Neural-network predictions (not calculations).

ML-r2SCAN meta-GGA predicts that AlSi6 [Imma, #74] has a r.m.s. Fermi speed of 6.8 ×10⁵ m/s.
ML-r2SCAN meta-GGA gives Zr3Sc3Ir2C8 [P4mm] a r.m.s. Fermi speed of 4.4 ×10⁵ m/s.
ML-r2SCAN meta-GGA gives LaPb12Ir6 [R-3m] a r.m.s. Fermi speed of 3.7 ×10⁵ m/s.
ML-r2SCAN meta-GGA predicts that Au6LaCr2 [I4/mmm, #139] has a r.m.s. Fermi speed of 5.5 ×10⁵ m/s.
ML-r2SCAN meta-GGA gives HfTa [Cmcm] a r.m.s. Fermi speed of 3.5 ×10⁵ m/s.
ML-r2SCAN meta-GGA predicts that Zr2NMn3 [Cmmm, #65] has a r.m.s. Fermi speed of 2.8 ×10⁵ m/s.
ML-r2SCAN meta-GGA predicts that Ca4GaIn2 [R-3m, #166] has a r.m.s. Fermi speed of 3.7 ×10⁵ m/s.
ML-r2SCAN meta-GGA gives CaY3Mn4 [Pmmm, #47] a r.m.s. Fermi speed of 2.4 ×10⁵ m/s.
ML-r2SCAN meta-GGA predicts that LiNi4Zn8 [I4/mmm, #139] has a r.m.s. Fermi speed of 6.8 ×10⁵ m/s.
ML-r2SCAN meta-GGA predicts that Nd2Ru3Ge [R-3m, #166] has a r.m.s. Fermi speed of 3.5 ×10⁵ m/s.
ML-r2SCAN meta-GGA gives Sc2MgSb [Cmcm, #63] a r.m.s. Fermi speed of 2.8 ×10⁵ m/s.
ML-r2SCAN meta-GGA predicts that Sr2MnAl7Co2 [P21/c, #14] has a r.m.s. Fermi speed of 2.7 ×10⁵ m/s.